Ag2CdSiO2Se2 (Fmm2) by ML-r²SCAN+rVV10 → bulk modulus divided by modulus of rigidity 3.9